Machine-learning estimates, not calculations

Crystal & Method & Remark & Work of separation [J/m²] \\
\hline
film of Yb$_3$Si$_5$(10$\bar{1}$1) on Cd(10$\bar{1}$1) & ML-predicted r2SCAN+rVV10 & - & 1.66 \\
film of TaO$_2$(100) on Th(100) & ML-predicted r2SCAN+rVV10 & - & 1.94 \\
film of α-W(111) on Tc(0001) & ML-predicted r2SCAN+rVV10 & - & 5.12 \\
film of TaSi$_2$(0001) on Ru(10$\bar{1}$1) & ML-predicted r2SCAN+rVV10 & - & 5.81 \\
film of PtGe$_2$(110) on CuAlTe$_2$(110) & ML-predicted r2SCAN+rVV10 & this method failed a lab check: work of separation & 0.65 \\
Fd-3m LiGa(111) on Fm-3m Tl2PtCl6(111) & ML-predicted r2SCAN+rVV10 & this method failed a lab check: work of separation & 1.39 \\
film of RbTmO$_2$(10$\bar{1}$4) on cubic ZrO$_2$(110) & ML-predicted r2SCAN+rVV10 & - & 1.52 \\
film of HfTe$_2$(0001) on tetragonal PbTiO$_3$(100) & ML-predicted r2SCAN+rVV10 & this method failed a lab check: work of separation & 0.37 \\
film of hexagonal C(0001) on ThGe(100) & ML-predicted r2SCAN+rVV10 & - & 0.41 \\
film of LaCuO$_3$(01$\bar{1}$2) on AlAs(110) & ML-predicted r2SCAN+rVV10 & this method failed a lab check: work of separation & 3.02 \\
P63/mmc Tm(0001) on P63/mmc SrIn2P2(0001) & ML-predicted r2SCAN+rVV10 & this method failed a lab check: work of separation & 2.46 \\
Ca(111)/ReB$_2$(11$\bar{2}$0) interface & ML-predicted r2SCAN+rVV10 & this method has passed no lab check, and failed one on pairs that react & 2.98 \\
Pm-3m ScRh3(100) on Fm-3m LuS(100) & ML-predicted r2SCAN+rVV10 & - & 3.45 \\
film of Li(100) on NaHoS$_2$(0001) & ML-predicted r2SCAN+rVV10 & this method failed a lab check: work of separation & 1.05 \\
Fm-3m Ag(100) on P-3m1 Sc2C(10-10) & ML-predicted r2SCAN+rVV10 & - & 1.7 \\
film of ZrGe$_2$(010) on MnPt(110) & ML-predicted r2SCAN+rVV10 & - & 3.74 \\
I4/mmm WSi2(110) on R-3m Ba2NF(10-14) & ML-predicted r2SCAN+rVV10 & this method failed a lab check: work of separation & 1.56 \\
Ca(001)/Ta-terminated tungsten carbide-type TaN(10$\bar{1}$1) interface & ML-predicted r2SCAN+rVV10 & this method has passed no lab check, and failed one on pairs that react & 2.38 \\
film of Pm(0001) on SrCaGe(001) & ML-predicted r2SCAN+rVV10 & this method failed a lab check: work of separation & 1.4 \\
film of TaNi$_2$(110) on cubic ZnS(110) & ML-predicted r2SCAN+rVV10 & this method failed a lab check: work of separation & 1.95 \\
film of NbTe$_4$(110) on TiIr$_3$(110) & ML-predicted r2SCAN+rVV10 & - & 2.3 \\
Fddd TiSi2(001) on Pnma SrCaSi(001) & ML-predicted r2SCAN+rVV10 & this method failed a lab check: work of separation & 1.61 \\
P63/mmc NiSb(10-10) on P-6m2 WC(10-10) & ML-predicted r2SCAN+rVV10 & - & 1.42 \\
Pm-3m TiTc(110) on P6/mmm BaAg5(10-10) & ML-predicted r2SCAN+rVV10 & - & 2.4 \\